Estimated by a model fitted to DFT

* P63/mcm Zr5Al3C(10-10) on Pm-3m HoRh(110): surrogate r²SCAN+rVV10 work of interfacial separation 3.06 J m-2
* Pm-3m HoTl(100) on Fd-3m NdPt2(100): surrogate r²SCAN+rVV10 work of interfacial separation 3.64 J m-2
* B2 PrHg (110) deposited on tetragonal CuGaSe2 (110): surrogate r²SCAN+rVV10 (remark: this method failed a lab check: work of separation) work of interfacial separation 1.72 J m-2
* orthorhombic FeAl3Si2 (100) deposited on C11b TaNi2 (001): surrogate r²SCAN+rVV10 work of interfacial separation 3.94 J m-2